Surrogate-model predictions

crystal	functional	remark	interfacial work of separation [J m⁻²]
CuZn(110)–TiSi-terminated Ti5Si3(0001) interface	ML-predicted r²SCAN+rVV10	this method has passed no lab check, and failed one on pairs that react	2.84
I4/mcm Cr5B3(001) on Fm-3m Co2FeAl(110)	ML-predicted r²SCAN+rVV10	-	5.15
Pnma SrCaGe(101) on Pmc21 AlGaN2(010) [wurtzite (10-10)]	ML-predicted r²SCAN+rVV10	-	1.95
Ba3P4(010) (Fdd2)/Sr2NBr(10-14) (R-3m) junction	ML-predicted r²SCAN+rVV10	-	0.48
Ir2Si(001) (Pnma)/AlTi4N3(0001) (P6_3/mmc) junction	ML-predicted r²SCAN+rVV10	-	5.55
AuZn(100) (Pm-3m)/HgCdTe2(100) (P-4m2) [zincblende (110)] junction	ML-predicted r²SCAN+rVV10	this method failed a lab check: work of separation	1.19
PtSb(10-10) (P6_3/mmc)/SrIn2P2(0001) (P6_3/mmc) junction	ML-predicted r²SCAN+rVV10	this method failed a lab check: work of separation	1.47
P213 CoSi(100) on Pa-3 PdSb2(100)	ML-predicted r²SCAN+rVV10	-	1.99